1. Ag$_2$MoOBr$_5$ (110) [#82], from the bulk band edges: ML-HSE VBM depth below vacuum 6.96 eV
2. Ce$_2$Al$_3$Ge$_4$ [#64]: ML-GGA-PBEsol shear modulus 45.1 GPa